Task: estimate the ML-r2SCAN result for the (010) surface of BaSrMgN2 (Ibam) (from the bulk band edges).
Answer: IP 1.93 eV